Rough figures, taken from calculations and perturbed at random

| compound | space group | system | functional | remark | result |
|---|---|---|---|---|---|
| zinc-blende SiGe | - | B_Si substitutional defect paired with C substituting for Si at nearest-neighbour distance, an ordered alloy | approximate HSE06 | B_Si–C_Si(-1) can rearrange into a lower defect; B_Si(-1) can rearrange into a lower defect; C_Si(0) can rearrange into a lower defect | complex binding energy with E_F at mid-gap -0.26 eV |
| m-HfO2 | - | nearest-neighbour configuration of substitutional Y on the Hf site and the Sr_Hf substitutional defect | approximate HSE06 | the host may rearrange around Sr_Hf–Y_Hf(0); the host may rearrange around Sr_Hf–Y_Hf(-1) | thermodynamic charge transition level (0/-1) from the valence band 0.5 eV |
| β-Si3N4 | - | complex of C replacing a N atom and Ge in place of one Si atom | approximate HSE06 | - | fixed-charge binding energy for C_N(-1) + Ge_Si(0) → C_N–Ge_Si(-1) 0.02 eV |
| α-quartz GeO2 | P3121 | N substituting for O and the Hf_Ge substitutional defect on neighbouring sites | approximate HSE06 | - | transition level above valence band (0/-1) 3.61 eV |
| C | Fd-3m | Al_C-Si_C pair | approximate HSE06 | - | charge-conserving binding energy for Al_C(-1) + Si_C(0) + 2 e⁻ → Al_C–Si_C(-3) -3.32 eV |
| B4 ZnO | - | V_Zn vacancy beside the zinc vacancy | approximate HSE06 | the host may rearrange around v_Zn–v_Zn(0) | binding energy at E_F = the valence band's top 1.06 eV |
| monoclinic Ga2O3 | - | Si on Ga's site next to a vacancy of Ga | approximate HSE06 | Si_Ga–v_Ga(+2) can rearrange into a lower defect; the host may rearrange around Si_Ga–v_Ga(+2); the host may rearrange around Si_Ga–v_Ga(+1); Si_Ga–v_Ga can rearrange into a lower defect | charge transition level (+2/+1) below the conduction band minimum 3.45 eV |
| zinc-blende GaAs | - | substitutional copper on the gallium sublattice paired with oxygen at an arsenic site | approximate HSE06 | - | binding energy of the pair in charge state 0 1.42 eV |
| HfZrO4 | Pc | W migration by the interstitial mechanism, ordered ferroelectric, charge +6 | approximate HSE06 | r2SCAN's barrier changed by -1.08 eV from the smaller supercell to the larger, so it may not be converged in the cell's size; In r2SCAN a form with the displaced host atom further from the guest, or the host further rearranged, lies up to 0.8 eV below the lowest compact form; The r2SCAN search in 96 sites also met a path whose top is at only about 2.0 eV | rate-limiting migration barrier (along [0 0 1]) 2.73 eV |
| h-BN | P63/mmc | nitrogen substituting for boron beside magnesium substituting for boron | approximate HSE06 | - | binding energy (positive if they attract) (Mg_B(-1) + N_B(+1) → Mg_B–N_B(0)) 1.54 eV |
| 4H-SiC | - | Cl_C-F_i pair | approximate HSE06 | - | energy of the 0/-1 transition below the conduction band bottom -0.48 eV |
| CaF2 | Fm-3m | La on Ca's site next to interstitial H | approximate HSE06 | the host may rearrange around La_Ca–H_i(-2); the host may rearrange around La_Ca(-1) | pair binding energy (La_Ca(-1) + H_i(-1) → La_Ca–H_i(-2)) 0.51 eV |
| low quartz (SiO2) | - | B_Si-B_Si complex | approximate HSE06 | - | pair binding energy (B_Si(-1) + B_Si(0) → B_Si–B_Si(-1)) 0.72 eV |
| tetragonal SrTiO3 | - | missing Sr atom | approximate HSE06 | sensitive to the host's soft mode; the perfect host can distort, which the reference lacks; the host may rearrange around v_Sr(0) | thermodynamic 0/-2 level above the valence band 0.6 eV |
| 2H-MoS2 | P63/mmc | P substituting for S adjacent to the O_S substitutional defect | approximate HSE06 | - | energy released by the reaction O_S(0) + P_S(-1) → O_S–P_S(-1) -0.15 eV |
| zinc-blende AlAs | F-43m | Si-on-Al substitution directly beside Si occupying one Al site | approximate HSE06 | - | binding energy of the pair in charge state 0 0.34 eV |
| baddeleyite (ZrO2) | - | O_i defect directly beside Ta occupying one Zr site | approximate HSE06 | Ta_Zr–O_i(+1) is lower with its parts further apart | binding energy of the complex formed via Ta_Zr(+1) + O_i(0) → Ta_Zr–O_i(+1) -0.34 eV |
| 2H-WSe2 | - | N on Se's site next to Nb on W's site | approximate HSE06 | - | transition level for -1/-2 relative to the VBM 0.36 eV |
| wurtzite GaN | - | Sc on Ga moving with a neighbouring V_Ga [-3] | approximate r2SCAN | - | energy barrier for diffusion (excluding formation) (within the (0 0 1) plane) 2.26 eV |
| bixbyite In2O3 | - | vacancy on the In site beside Zn on the In site | approximate HSE06 | - | binding energy (positive if they attract) (Zn_In(-1) + v_In(0) → Zn_In–v_In(-1)) 0.48 eV |
| MgO | Fm-3m | Al hopping via vacancies, rock-salt, on Mg's site, paired with a vacancy of Mg, charge -1 | approximate r2SCAN | - | kinetic barrier to long-range diffusion (in all three dimensions) 1.64 eV |
| In0.5Ga0.5As, with In and Ga in alternate (001) planes (the real alloy is mostly random) | - | vacancy on the As sublattice in the first coordination shell of a single In vacancy | approximate HSE06 | v_In can rearrange into a lower defect | binding energy (Fermi level at the valence band's top) 1.67 eV |
| TiO2 | - | interstitial Co atom in charge state +3, anatase, unpaired electrons: 2 | approximate r2SCAN | - | diffusion barrier (in all three dimensions) 1.14 eV |
| alpha-BeO | - | B on Be's site next to a vacancy of O | approximate HSE06 | B_Be–v_O can rearrange into a lower defect | depth of the +3/+1 level below the CBM 6.08 eV |
| InGaZnO4 | P2/m | complex of substitutional Mg on the Zn sublattice and a V_In vacancy, an ordered alloy | approximate HSE06 | the host may rearrange around Mg_Zn–v_In(0); Mg_Zn–v_In can rearrange into a lower defect; the host may rearrange around v_In(0) | binding energy evaluated at the valence band's top -0.2 eV |
| sapphire (Al2O3) | - | F_O substitutional defect in the first coordination shell of Y substituting for Al | approximate HSE06 | - | binding energy evaluated at the valence band's top -0.56 eV |
| 2H-AlN | - | complex of C at a N site and a vacancy on the Al site | approximate HSE06 | C_N–v_Al(-4) may not be converged; C_N–v_Al can rearrange into a lower defect; v_Al can rearrange into a lower defect | binding energy (positive if they attract) (C_N(-1) + v_Al(-3) → C_N–v_Al(-4)) -1.81 eV |
| La2O3 | P-3m1 | Mo(i) in charge state +2, hexagonal | approximate r2SCAN | The lowest form's or the saddle's largest moves, in the smaller cell and then in HSE06, add up to over 0.8 Å, so HSE06's value is less sure; If the spin changes on the way, to 2 unpaired electrons, the barrier in r2SCAN could be as low as 2.43 eV; If the spin changes on the way, to 2 unpaired electrons, the barrier in HSE06 could be as low as 2.43 eV | migration enthalpy (within the (0 0 1) plane) 3.04 eV |